Machine-learning estimates, not calculations

Formula & Symmetry & System & Functional & Remark & Result \\
\hline
4H-silicon carbide & - & F$_{\mathrm{C}}$-S$_{\mathrm{C}}$ pair & ML-HSE06 & - & binding energy (positive if they attract) (F_C(0) + S_C(0) → F_C–S_C(0)) 1.71 eV \\
monoclinic hafnium oxide & P2$_{1}$/c & F$_{\mathrm{O}}$-Li$_{\mathrm{i}}$ pair & ML-HSE06 & shallow levels aren't counted & transition level above valence band (+2/0) 5.02 eV \\
monoclinic zirconia & P2$_{1}$/c & Sn$_{\mathrm{Zr}}$-Na$_{\mathrm{i}}$ pair & ML-estimated HSE06 & - & binding energy (positive if they attract) (Sn_Zr(-2) + Na_i(+1) → Sn_Zr–Na_i(-1)) 0.65 eV \\